Machine-learning estimates, not calculations

Calculations on P on Hf's site next to a vacancy of Hf in polar orthorhombic HfO2 (Pca21) with ML-HSE06 (remark: shallow levels aren't counted) yield a (-1/-3) level measured from the valence band maximum of 1.74 eV.

With surrogate HSE06, we obtain for a complex of B on the Al site and Na substituting for Al in theta-Al2O3 a defect-pair binding energy for B_Al(+1) + Na_Al(+1) → B_Al–Na_Al(+2) of 0.63 eV.

With ML-estimated HSE06, we obtain for the O_As-Y_Ga complex in zinc-blende GaAs a binding energy (positive if they attract) (O_As(-1) + Y_Ga(0) → O_As–Y_Ga(-1)) of 1.14 eV.

With ML-HSE06, we obtain for I occupying one Si site in the first coordination shell of one P atom in place of a host Si atom in silicon (remark: shallow levels aren't counted) a ε(+2/+1) referenced to the valence band edge of 0.56 eV.

Calculations on Bi on Ge's site next to interstitial K in germanium with ML-HSE06 yield a binding energy of the complex formed via Bi_Ge(+1) + K_i(+1) → Bi_Ge–K_i(+2) of -0.24 eV.

Calculations on C-site As with an adjacent C vacancy, q = +1 in SiC (F-43m) (3C) with surrogate r2SCAN yield an activation energy for migration of 5.7 eV.

With estimated HSE06, we obtain for the 1NN complex of the S_O substitutional defect with an extra H atom between lattice sites in rutile TiO2 a fixed-charge binding energy (q = 0) of -0.04 eV.

With ML-estimated HSE06, we obtain for the first-neighbour pair formed by one Fe atom in place of a host La atom and Re substituting for La in hexagonal La2O3 a complex binding energy, Fe_La(0) + Re_La(+3) → Fe_La–Re_La(+3) of 0.5 eV.

With surrogate HSE06, we obtain for the first-neighbour pair formed by Re at a site normally held by Ga and the Ga monovacancy in β-Ga2O3 (remark: shallow levels aren't counted) a transition level above valence band (+3/+2) of 0.36 eV.

Calculations on a nearest-neighbor pair of Y in place of one Mo atom and Ti in place of one Mo atom in bulk 2H-MoS2 with estimated HSE06 (remark: shallow levels aren't counted) yield a E(-1/-2) − E_VBM of 0.56 eV.

Calculations on diffusing S interstitials carrying total charge 0 in ZnSe (F-43m) (zinc-blende) with estimated r2SCAN yield a long-range migration barrier of 0.66 eV.

Calculations on Ru in interstitial configuration carrying total charge +3 in wurtzite GaN with estimated HSE06 yield a hopping barrier for long-range diffusion of 2.06 eV.

With ML-estimated HSE06, we obtain for the As vacancy next to Sr at a site normally held by B in zinc-blende BAs a binding energy, neutral complex from neutral partners of 3.35 eV.

With ML-HSE06, we obtain for Be replacing a Si atom paired with an I_N substitution in sinoite (Si2N2O) an energy gain upon Be_Si(-1) + I_N(+2) → Be_Si–I_N(+1) of 3.28 eV.

Calculations on the Zr interstitial carrying total charge +4 in bixbyite Sc2O3 with surrogate r2SCAN yield a rate-limiting migration barrier of 2.32 eV.

Calculations on Te substituting for O immediately neighbouring a single O interstitial in α-quartz SiO2 with ML-estimated HSE06 yield a charge-conserving binding energy for Te_O(0) + O_i(-1) → Te_O–O_i(-1) of 1.99 eV.

With ML-predicted HSE06, we obtain for Nb on Ge's site next to S on O's site in quartz-type GeO2 an energy lowering upon pairing, Nb_Ge(0) + S_O(0) → Nb_Ge–S_O(0) of 0.29 eV.

Calculations on the -3 state of substitutional As on the Zr sublattice diffusing with a Zr vacancy in ZrO2 (P42/nmc) (tetragonal) with surrogate HSE06 yield a hopping barrier for long-range diffusion of 3.22 eV.

With surrogate HSE06, we obtain for N replacing a Ge atom paired with Sn in place of one Ge atom in SiGe, ordered as zinc blende (the real alloy is random) a stabilization energy of the pair in N_Ge(+1) + Sn_Ge(0) → N_Ge–Sn_Ge(+1) of 0.21 eV.

With estimated HSE06, we obtain for the Sn_Al substitutional defect and Be substituting for Al side by side in w-AlN (remark: shallow levels aren't counted) a transition level below conduction band (+1/0) of 5.14 eV.

Calculations on Ga in place of one B atom paired with an extra, interstitial Fe atom in bulk hexagonal BN with surrogate HSE06 yield a binding energy of the -1 complex of 1.91 eV.

With surrogate HSE06, we obtain for substitutional Be on the Ga sublattice beside Ag at a Ga site in InGaZnO4 (P2/m) (an ordered alloy) (remark: shallow levels aren't counted) a ε(0/-1) referenced to the valence band edge of 0.95 eV.

Calculations on a Ga_Mg substitution next to a K_i interstitial in MgO (Fm-3m) with surrogate HSE06 yield a defect-pair binding energy for Ga_Mg(-1) + K_i(+1) → Ga_Mg–K_i(0) of 0.78 eV.

Calculations on the 1NN complex of substitutional Ca on the In site with a single Cl atom replacing O in bixbyite In2O3 with ML-predicted HSE06 (remark: shallow levels aren't counted) yield a ε(+1/0) − E_V of 0.33 eV.